Mn6Sb5Al (P2/m) was studied in ML-DFT-r2SCAN, where its bulk modulus B equals 57 GPa.

Within ML-r2SCAN+U, CaNi2O4 (I41/a) (for T = 300 K) is found to have a CV per unit volume of 2.85 MJ/(m³ K).

ordered Mg0.25Zn0.75S (Pmc21) was studied in ML-r2SCAN and r2SCAN+rVV10, where its reflectance in the transparent region below the gap equals 0.142.

Ti4ZnO2 (Cmcm) was studied in ML-DFT-r2SCAN, where its ε′(633 nm) equals 0.0.

Within ML-r2SCAN+rVV10, Sn2Po3 (P21/m) is found to have a modulus of elasticity in tension of 28.3 GPa.

Sc8Co10Pd3Rh2 (Pmmm) was studied in ML-DFT-r2SCAN, where its ratio of bulk modulus to shear modulus equals 2.45.

LaIrSi (P213) was studied in ML-DFT-r2SCAN, where its opaque-surface solar absorptance α_sol equals 47.3 %.

Within ML-DFT-HSE06, C16H16Se2 (P21/c) is found to have an estimated minimum direct energy gap of 4.23 eV.

BaPtSn2Ge (I4mm) was studied in ML-DFT-r2SCAN, where its smallest principal Drude plasma energy ħω_p equals 3.66 eV.

ZnAu4Ru45Os6 (P-6m2) was studied in ML-DFT-r2SCAN, where its density of states at the Fermi level equals 0.76 per eV per atom.

Within ML-r2SCAN+rVV10, Ba5DyAu6 (I212121) (remark: probably metallic, and in good metals electrons carry most of the heat) is found to have a minimum lattice contribution to the thermal conductivity of 0.298 W/mK.

Within ML-r2SCAN+rVV10, MgBeTe2 (I-42d) is found to have a cv at 298 K of 0.309 kJ/(kg K).